{"formula": "Co7Ge2", "sg": "Im-3m", "xc": "ML-r2SCAN", "mean linear thermal expansion at 300 K [ppm/K]": 13.2}
{"formula": "SrPtSi", "sg": "P-6m2", "xc": "ML-r2SCAN", "mean linear thermal expansion at 300 K [ppm/K]": 11.0}
{"formula": "Ba24Ge3RuO31Se", "sg": "P4mm", "xc": "ML-r2SCAN, quasi-harmonic to first order", "mean linear thermal expansion at 300 K by r2SCAN [10⁻⁶/K]": 13.4}
{"formula": "V6GaSi", "sg": "Amm2", "xc": "ML-r2SCAN, quasi-harmonic to first order", "mean linear thermal expansion at 300 K by r2SCAN [10⁻⁶/K]": 8.1}